Approximate values from a learned model for possibly hypothetical materials (not first-principles results):

Zn0.4375Mg0.5625Se/MgS0.9375Se0.0625 on In0.625Al0.375As(001) by ML-HSE06 + spin-orbit coupling => predicted band gap E_g of MgS0.9375Se0.0625 3.91 eV
ZnO/Al0.3125Ga0.6875N on AlN(10−10) by ML-HSE06 + spin-orbit coupling => predicted band gap E_g of Al0.3125Ga0.6875N 3.69 eV